Properties predicted by machine learning for known or invented materials (not calculations)

When PtPdF in No. 62 is calculated with ML-r²SCAN, the interband ε2 (0.75 eV) is 30.4. When Er₆I₂Br₄N₃ in No. 53 is calculated with ML-r2SCAN+rVV10, the interband ε2 (0.75 eV) is 3.13. When SnAu₅Ca₂ in No. 107 is calculated with ML-r²SCAN, the interband ε2 (0.75 eV) is 60. We ran ML-r²SCAN on CoCr₈AlB₃ in No. 11 and found that its interband ε2 (0.75 eV) is 53. When Y8CAs3O3 in Cmm2 is calculated with ML-r2SCAN+rVV10, the interband ε2 (0.75 eV) is 17.7. We ran ML-r²SCAN on Ga₈Ni₄Ca in No. 139 and found that its interband ε2 (0.75 eV) is 52. We ran ML-r²SCAN on PtNi₂Te₂ in No. 11 and found that its interband ε2 (0.75 eV) is 47.4. When Ga₄Cu₂RhSr in No. 166 is calculated with ML-r²SCAN, the interband ε2 (0.75 eV) is 30.1. When RuTi₇C₄ in No. 147 is calculated with ML-r²SCAN, the interband ε2 (0.75 eV) is 44.2. When Pt₉RuSn₈Zr in No. 5 is calculated with ML-r²SCAN, the interband ε2 (0.75 eV) is 43.9. When Rh₃Ca₂Si in No. 166 is calculated with ML-r²SCAN, the interband ε2 (0.75 eV) is 38.9. We ran ML-r²SCAN on Ba3Sc5NiIrRu2 in R3m and found that its interband ε2 (0.75 eV) is 35.1. We ran ML-r²SCAN on Hf2ZrNiCu2Pt3 in Amm2 and found that its interband ε2 (0.75 eV) is 38.3. We ran ML-r2SCAN+rVV10 on Th₂Sb in No. 139 and found that its interband ε2 (0.75 eV) is 48.6. When Ga₂AuPtLa in No. 129 is calculated with ML-r²SCAN, the interband ε2 (0.75 eV) is 53. We ran ML-r²SCAN on Bi₇AuCu₂ in No. 156 and found that its interband ε2 (0.75 eV) is 100. When Rh₂Pd₆In₆Hf₉ in No. 47 is calculated with ML-r²SCAN, the interband ε2 (0.75 eV) is 36.3. When Ag₄MgLa₂Sb₃ in No. 115 is calculated with ML-r²SCAN, the interband ε2 (0.75 eV) is 23.4. When CaTi3AlV2Mo in Cm is calculated with ML-r²SCAN, the interband ε2 (0.75 eV) is 48.4. We ran ML-r²SCAN on N₂Ag₄GaSn₃ in No. 115 and found that its interband ε2 (0.75 eV) is 35.4. We ran ML-r²SCAN on LaRhMn4 in F-43m and found that its interband ε2 (0.75 eV) is 43.7. We ran ML-r²SCAN on ScAu₃Ag₂ in No. 65 and found that its interband ε2 (0.75 eV) is 50.0. When InVBi2 in P63/mmc is calculated with ML-r²SCAN, the interband ε2 (0.75 eV) is 39.6. We ran ML-r²SCAN on Ga₃V₃Ge₂ in No. 63 and found that its interband ε2 (0.75 eV) is 32.9. When Ca₅SrBa₅ in No. 187 is calculated with ML-r²SCAN, the interband ε2 (0.75 eV) is 38.6. When SnRh₂Al₄Si in No. 187 is calculated with ML-r²SCAN, the interband ε2 (0.75 eV) is 22.4. When BiInSr₂N in No. 123 is calculated with ML-r²SCAN, the interband ε2 (0.75 eV) is 3.62. When SnMg₄Sb in No. 123 is calculated with ML-r²SCAN, the interband ε2 (0.75 eV) is 3.39. We ran ML-r²SCAN on Sc6TaMoN8 in P42/mmc and found that its interband ε2 (0.75 eV) is 25.1. We ran ML-r²SCAN on Sr3MgZn3Ge5Au10 in P31m and found that its interband ε2 (0.75 eV) is 38.2. We ran ML-r²SCAN on Sn₂Pd₄LaSr in No. 187 and found that its interband ε2 (0.75 eV) is 17.5. When Sn₃FeSc₃Si₂ in No. 189 is calculated with ML-r²SCAN, the interband ε2 (0.75 eV) is 41.9.